β-AlGa₀.₇₅In₀.₂₅O₃–β-Al₀.₅In₀.₂₅Ga₁.₂₅O₃ heterointerface, pseudomorphic on β-AlIn₀.₅Ga₀.₅O₃(010) by an ML model of a dielectric-dependent hybrid+SOC (remark: this method failed a lab check) => band offset VBM(first layer) − VBM(second layer) -0.2 eV